Machine-learning estimates, not calculations

- P6₃/mmc Nd(0001) on an I4/mmm Ba₂PbO₄(001) substrate: estimated r²SCAN+rVV10 (remark: this method failed a lab check: work of separation) separation work 3.42 J/m²